At the ML-DFT (r2SCAN) level, amorphous SiO2/HfO2 with a mixed-oxide dipole layer (75% Tl, 25% Bi) (remark: a learned potential made the glass; this method failed a lab check; the HfO2 is largely crystalline) shows a threshold shift of -1.100 V.
At the ML-r2SCAN+rVV10 level, EuMg4Ga2Se2Br12 (P6_3mc) shows an energy of formation of -1.50 eV per atom.
According to ML-r2SCAN+rVV10, Rb3SiS3 (C2/m) has a mean lattice thermal conductivity with one isotope of each element at 300 K by the Boltzmann equation in r2SCAN of 0.71 W/(m K).
At the ML-DFT (r2SCAN) level, Ba3Al2N4 (Pnna) (at 300 K) shows an isotopically pure lattice thermal conductivity of 2.90 W/(m K).
At the ML-DFT (r2SCAN) level, Au2SiSe3(100) (P2_1/c) shows a surface energy of 0.10 J/m².
According to ML-hybrid DFT (HSE06), NiTe6O18 (Pmc2_1) has a predicted band gap of 1.79 eV.
According to ML-G0W0 with spin-orbit coupling, YNaS2 (R-3m) has a predicted band gap of 3.97 eV.
At the ML-DFT (r2SCAN) level, LiHf2S4 (Fd-3m) shows a shear modulus of 26.0 GPa.
According to ML-hybrid DFT (HSE06), Ca3AlPSe3 (Pmn21) has a predicted band gap of 2.44 eV.
According to ML-DFT (r2SCAN), Sc10As2S7 (P4mm) has an energy of formation of -1.91 eV per atom.
At the ML-r2SCAN+U level, Sr3Mn2O3Se4 (P6_3) (remark: without LO-TO splitting) shows a top optical phonon of 737 cm⁻¹.
At the ML-r2SCAN+rVV10 level, In and Sn on each other's sites in In3SnTe4 (Pm-3m) (charge: 0) shows an energy to exchange two nearby atoms of 0.03 eV.
According to ML-hybrid DFT (HSE06), GaNbMoO7 (Pna2_1) has a predicted band gap of 3.61 eV.
According to an ML model of a dielectric-dependent hybrid + spin-orbit coupling, the interface of Ca0.5Pb0.5Zr0.75Ti0.25O3 with Ba0.5Pb0.5SnO3, coherently strained to (001)-oriented Ba0.5Ca0.5Zr0.75Ti0.25O3 (remark: this method failed a lab check) has a hole barrier from the first layer into the second of 1.11 eV.
According to ML-DFT (r2SCAN), a pair of C_N and N_C antisite defects in HfZrC4N8 (P-4m2) (charge: 0) has an energy to exchange two nearby atoms of 1.98 eV.
According to ML-r2SCAN+rVV10, amorphous Ge23As8Se57S12 (remark: a learned potential made the glass) has a Young's modulus of 13.9 GPa.
According to ML-r2SCAN+rVV10, Ag2CdSiTe4(010) (Pmn2_1) has an ionization potential of 5.06 eV.
At the ML-DFT (r2SCAN) level, TlU2O6 (Fm-3m) shows a bulk modulus of 149 GPa.
According to ML-DFT (r2SCAN), Sr4Bi2Te(110) (I-42d) has a surface energy of 0.59 J/m².
According to ML-DFT (r2SCAN), a largely disordered GaHf gate on a-ZrO2 (remark: a learned potential made the glass) has a unrelaxed work of separation of 3.43 J/m².
According to ML-DFT (r2SCAN), BaLaIn10 (Pmmm) has a shear modulus of 13.3 GPa.
According to ML-DFT (r2SCAN), CaNb3V5B15 (Immm) has a resistivity at 300 K of 17.6 μΩ cm.
According to ML-r2SCAN+U and HSE06, NiV2O6 (P-1) has an electronic permittivity of 5.18.
According to ML-DFT (r2SCAN), RbLi2Te (R3m) has a predicted band gap of 0.00 eV.
According to ML-r2SCAN+rVV10, NaSbO2(OH)2(131) (C2/m) has an ionization potential of 6.58 eV.
According to ML-r2SCAN+U, Cd2LaFe2O7 (I4/mmm) has a predicted band gap of 0.00 eV.
According to ML-r2SCAN+rVV10 with HSE06 band edges, the cubic C(111)/orthorhombic SiS2(100) heterojunction has a valence offset (film less substrate) of 0.14 eV.
According to ML-DFT (r2SCAN), ScIn3O6 (P2_1/m) has a mean electron mass of 0.30 electron masses.
According to ML-r2SCAN+U, Rb2Ni2PoO6 (P-1) has a predicted band gap of 1.42 eV.
According to ML-r2SCAN+rVV10, the (11-20) surface of TaV2 (P63/mmc) has a work function of 3.92 eV.
At the ML-DFT (r2SCAN) level, a largely disordered AlCa gate on a-HfO2 (remark: a learned potential made the glass; this method failed a lab check) shows an effective work function of 3.28 eV.
At the ML-r2SCAN with hybrid band edges level, the interface between a-YO1.29N0.14 and GaN (remark: a learned potential made the glass; this method failed a lab check) shows an electron barrier of 1.22 eV.